Task: estimate the ML-r²SCAN+rVV10 result for BaSrGa2SnS6 (P-1).
Answer: Young modulus 48.8 GPa

Q: What does ML-DFT-r2SCAN give for Ti9Ag9Zn17Al37 (Immm)?
A: The Young modulus is 145 GPa.

Q: What does ML-DFT-r2SCAN give for TaNbIr2 (P4/mmm)?
A: The Young modulus is 310 GPa.

Q: What does ML-r²SCAN+rVV10 give for BaLaCuSi (R3m)?
A: The Young modulus is 31.7 GPa.

Q: What does ML-DFT-r2SCAN give for Sr2Pt2SiSn3 (Cm)?
A: The Young modulus is 79 GPa.

Q: What does ML-DFT-r2SCAN give for Ni3InO (Pm-3m)?
A: The Young modulus is 152 GPa.

Task: estimate the ML-DFT-r2SCAN result for MnIF (P21).
Answer: Young modulus 23.8 GPa

Q: What does ML-DFT-r2SCAN give for Tl2O5 (C2/c)?
A: The Young modulus is 72 GPa.

Q: What does ML-DFT-r2SCAN give for La2Ga3InSi4 (P42/nmc)?
A: The Young modulus is 60 GPa.

Task: estimate the ML-DFT-r2SCAN result for ZnInSbTe (P3m1).
Answer: Young modulus 54 GPa

Q: What does ML-DFT-r2SCAN give for Ba4PdPb12 (Im-3m)?
A: The Young modulus is 46.7 GPa.

Q: What does ML-DFT-r2SCAN give for CoNiRhIn (F-43m)?
A: The Young modulus is 147 GPa.

Q: What does ML-DFT-r2SCAN give for Y6ScIn5 (Immm)?
A: The Young modulus is 71 GPa.

Q: What does ML-r²SCAN+rVV10 give for CuInGaPTe2 (Imm2)?
A: The Young modulus is 75 GPa.

Task: estimate the ML-r²SCAN+rVV10 result for TlHfTe2 (R-3m).
Answer: Young modulus 57 GPa

Task: estimate the ML-DFT-r2SCAN result for Au2Dy2Se3Te (Pm).
Answer: Young modulus 51 GPa